Neural-network predictions (not simulated directly).

When the interface of Al0.0625Ga0.9375As0.0625Sb0.9375 with indium arsenide, (001) orientation, at the in-plane lattice constant of AlP is calculated with ML-HSE06 + SOC, the predicted band gap of the second layer is 0.325 eV.
We ran ML-HSE06 + SOC on the interface of In0.875Al0.125P with AlAs0.1875P0.8125, (001) orientation, at the in-plane lattice constant of In0.375Ga0.625As and found that its predicted band gap of the second layer is 1.57 eV.
When GaSb/Cd0.75Mg0.25Se on CdS0.5625Se0.4375(001) is calculated with ML-HSE06 + SOC, the predicted band gap of the second layer is 1.85 eV.
We ran ML-HSE06 + SOC on the interface of In0.875Ga0.125As with Al0.5Ga0.5As0.25Sb0.75, (001) orientation, at the in-plane lattice constant of In0.75Al0.25As and found that its predicted band gap of the second layer is 1.26 eV.
We ran ML-HSE06 + SOC on the interface of MgS0.75Te0.25 with Al0.1875Ga0.8125As, (001) orientation, at the in-plane lattice constant of GaAs and found that its predicted band gap of the second layer is 1.55 eV.
When the interface of silicon with Si0.875Ge0.125, (110) orientation, at the in-plane lattice constant of Si0.25Ge0.75 is calculated with ML-HSE06 + SOC, the predicted band gap of the second layer is 0.89 eV.
When the interface of Al0.5625Ga0.4375As0.875Sb0.125 with aluminum arsenide, (001) orientation, at the in-plane lattice constant of In0.375Ga0.625As is calculated with ML-HSE06 + SOC, the predicted band gap of the second layer is 1.75 eV.
We ran ML-HSE06 + SOC on the interface of gallium arsenide with In0.125Ga0.875P, (001) orientation, at the in-plane lattice constant of GaAs and found that its predicted band gap of the second layer is 1.76 eV.
When the interface of In0.375Ga0.625As0.0625Sb0.9375 with In0.1875Al0.8125Sb, (001) orientation, at the in-plane lattice constant of In0.125Al0.875Sb is calculated with ML-HSE06 + SOC, the predicted band gap of the second layer is 1.47 eV.
When the interface of In0.4375Al0.5625As0.5Sb0.5 with In0.1875Al0.8125As0.625P0.375, (110) orientation, at the in-plane lattice constant of AlAs0.6875Sb0.3125 is calculated with ML-HSE06 + SOC, the predicted band gap of the second layer is 1.86 eV.
When the interface of GaAs0.75P0.25 with In0.1875Al0.375Ga0.4375As0.75Sb0.25, (001) orientation, at the in-plane lattice constant of GaAs is calculated with ML-HSE06 + SOC, the predicted band gap of the second layer is 1.25 eV.
When the interface of In0.8125Al0.1875P with In0.25Ga0.75P, (001) orientation, at the in-plane lattice constant of GaSb is calculated with ML-HSE06 + SOC, the predicted band gap of the second layer is 0.516 eV.
When the interface of In0.4375Al0.5625As with In0.25Al0.75As0.5625Sb0.4375, (001) orientation, at the in-plane lattice constant of In0.375Ga0.625As is calculated with ML-HSE06 + SOC, the predicted band gap of the second layer is 1.38 eV.
We ran ML-HSE06 + SOC on the interface of Al0.5625Ga0.4375Sb with Al0.4375Ga0.5625Sb, (001) orientation, at the in-plane lattice constant of GaSb and found that its predicted band gap of the second layer is 1.12 eV.
When Si/Hg0.125Cd0.3125Mg0.5625S on GaAs(001) is calculated with ML-HSE06 + SOC, the predicted band gap of the second layer is 2.72 eV.
When the interface of GaAs0.0625Sb0.9375 with Al0.875Ga0.125As, (110) orientation, at the in-plane lattice constant of Ge is calculated with ML-HSE06 + SOC, the predicted band gap of the second layer is 1.91 eV.
We ran ML-HSE06 + SOC on the interface of Si0.6875Ge0.3125 with Si0.25Ge0.75, (001) orientation, at the in-plane lattice constant of Si0.375Ge0.625 and found that its predicted band gap of the second layer is 0.91 eV.
When the interface of aluminum arsenide with Al0.9375Ga0.0625As0.3125Sb0.6875, (001) orientation, at the in-plane lattice constant of GaAs is calculated with ML-HSE06 + SOC, the predicted band gap of the second layer is 0.92 eV.
We ran ML-HSE06 + SOC on the interface of indium nitride with GaAs0.6875Sb0.3125, (110) orientation, at the in-plane lattice constant of GaAs and found that its predicted band gap of the second layer is 0.93 eV.
When the interface of silicon with Si0.09375Ge0.90625, (001) orientation, at the in-plane lattice constant of Zn0.5625Cd0.4375S is calculated with ML-HSE06 + SOC, the predicted band gap of the second layer is 0.74 eV.
We ran ML-HSE06 + SOC on the interface of GaAs0.625P0.375 with In0.125Ga0.875As0.5P0.5, (001) orientation, at the in-plane lattice constant of Al0.5625Ga0.4375P and found that its predicted band gap of the second layer is 1.73 eV.
We ran ML-HSE06 + SOC on the interface of In0.25Al0.75N with Al0.4375Ga0.5625N, (0001) orientation, at the in-plane lattice constant of GaN and found that its predicted band gap of the second layer is 4.05 eV.
We ran ML-HSE06 + SOC on the interface of magnesium telluride with Cd0.25Mg0.75Te, (110) orientation, at the in-plane lattice constant of InSb and found that its predicted band gap of the second layer is 2.38 eV.
We ran ML-HSE06 + SOC on the interface of GaP0.375Sb0.625 with indium phosphide, (001) orientation, at the in-plane lattice constant of GaP and found that its predicted band gap of the second layer is 1.23 eV.
When the interface of In0.1875Al0.6875Ga0.125As with Al0.9375Ga0.0625As, (110) orientation, at the in-plane lattice constant of GaAs is calculated with ML-HSE06 + SOC, the predicted band gap of the second layer is 1.97 eV.
When the interface of Zn0.625Cd0.25Mg0.125S0.125Se0.8125Te0.0625 with In0.9375Al0.0625As0.125P0.875, (001) orientation, at the in-plane lattice constant of InP is calculated with ML-HSE06 + SOC, the predicted band gap of the second layer is 1.37 eV.
When the interface of silicon with Si0.09375Ge0.90625, (001) orientation, at the in-plane lattice constant of GaAs is calculated with ML-HSE06 + SOC, the predicted band gap of the second layer is 0.79 eV.
When the interface of In0.1875Ga0.8125As0.0625Sb0.9375 with In0.1875Al0.8125P0.25Sb0.75, (001) orientation, at the in-plane lattice constant of InP0.625Sb0.375 is calculated with ML-HSE06 + SOC, the predicted band gap of the second layer is 1.27 eV.
We ran ML-HSE06 + SOC on Ge/Si0.15625Ge0.8125Sn0.03125 on GaAs(001) and found that its predicted band gap of the second layer is 0.78 eV.
When the interface of In0.25Ga0.75As0.125Sb0.875 with In0.25Al0.75Sb, (001) orientation, at the in-plane lattice constant of InP is calculated with ML-HSE06 + SOC, the predicted band gap of the second layer is 0.88 eV.
We ran ML-HSE06 + SOC on the interface of ZnS0.25Se0.625Te0.125 with In0.125Al0.875As0.9375P0.0625, (001) orientation, at the in-plane lattice constant of In0.25Ga0.75P and found that its predicted band gap of the second layer is 1.68 eV.
When the interface of AlAs0.6875Sb0.3125 with In0.375Al0.625As, (001) orientation, at the in-plane lattice constant of In0.0625Ga0.9375As is calculated with ML-HSE06 + SOC, the predicted band gap of the second layer is 1.76 eV.